Surrogate-model predictions for real and hypothetical materials.

ML-HSE06 predicts that the (310) surface of C₁₄H₁₆CdN₂O₆S (C2/c) (from the bulk band edges) has an ionization potential (IP) of 6.64 eV.
ML-HSE06 predicts that the (110) surface of Ca2As2O7 (C2/m) (from the bulk band edges) has an ionization potential (IP) of 7.80 eV.
ML-HSE06 predicts that the (001) surface of C₈H₇NdO₉ (P1̄) (from the bulk band edges) (remark: 4f levels left out) has an ionization potential (IP) of 7.21 eV.
ML-HSE06 predicts that the (001) surface of Sr2CdUO6 (P21/c) (from the bulk band edges) has an ionization potential (IP) of 4.97 eV.
ML-r2SCAN predicts that the (100) surface of LaTaO4 (Cmc21) (from the bulk band edges) has an ionization potential (IP) of 6.03 eV.
ML-r2SCAN predicts that the (310) surface of LiTeO₂(PO₃) (C2) (from the bulk band edges) has an ionization potential (IP) of 7.50 eV.
ML-HSE06 gives the (100) surface of K₂FeGeO₄ (I4̄) (from the bulk band edges) an ionization potential (IP) of 4.63 eV.
ML-HSE06 gives the (100) surface of Na₂CuAs (Cmcm) (from the bulk band edges) an ionization potential (IP) of 2.65 eV.
ML-r2SCAN+rVV10 gives the (130) surface of Sr₂MgAsP (Cmc2₁) (from the bulk band edges) an ionization potential (IP) of 3.46 eV.
ML-HSE06 gives the (110) surface of AgCd₂AlS₄ (I4̄2m) (from the bulk band edges) an ionization potential (IP) of 6.75 eV.
ML-r2SCAN+rVV10 predicts that the (001) surface of Cs₂MoOCl₅ (Pnma) (from the bulk band edges) has an ionization potential (IP) of 6.03 eV.
ML-r2SCAN predicts that the (101̄0) surface of LiCaP (P6₃/mmc) (from the bulk band edges) has an ionization potential (IP) of 2.99 eV.
ML-r2SCAN gives the (100) surface of Al₂V₃ZnO₈ (C2/c) (from the bulk band edges) an ionization potential (IP) of 4.03 eV.
ML-HSE06 predicts that the (203̄) surface of Zr₂TiAs₂O₁₁ (C2/m) (from the bulk band edges) has an ionization potential (IP) of 8.75 eV.
ML-HSE06 predicts that the (001) surface of Ba₂GeO₄ (I4/mmm) (from the bulk band edges) has an ionization potential (IP) of 3.94 eV.
ML-HSE06 predicts that the (100) surface of K₂Sr₃(SO₄)₄ (P2₁/c) (from the bulk band edges) has an ionization potential (IP) of 7.83 eV.
ML-r2SCAN gives the (202̄3) surface of C₆H₆N₉Na₃O₃ (P6̄2c) (from the bulk band edges) an ionization potential (IP) of 6.45 eV.
ML-r2SCAN gives the (001) surface of Ag4P2Se7 (C2/c) (from the bulk band edges) an ionization potential (IP) of 5.53 eV.
ML-HSE06 predicts that the (201̄) surface of Y₄SnO₄Se₄ (C2/m) (from the bulk band edges) has an ionization potential (IP) of 5.90 eV.
ML-r2SCAN gives the (112̄0) surface of Sr₇Zr(BO₃)₆ (R3̄) (from the bulk band edges) an ionization potential (IP) of 4.26 eV.
ML-HSE06 gives the (001) surface of Na₂Rh₂GeSe₆ (C2/m) (from the bulk band edges) an ionization potential (IP) of 3.27 eV.
ML-HSE06 gives the (010) surface of La₂Ga₆Ge₃S₁₇ (P2₁/m) (from the bulk band edges) an ionization potential (IP) of 6.31 eV.
ML-r2SCAN gives the (001) surface of NaO3 (P21/c) (from the bulk band edges) an ionization potential (IP) of 5.65 eV.
ML-r2SCAN+rVV10 gives the (101̄0) surface of SmInS₃ (R3c) (from the bulk band edges) (remark: 4f levels left out) an ionization potential (IP) of 6.28 eV.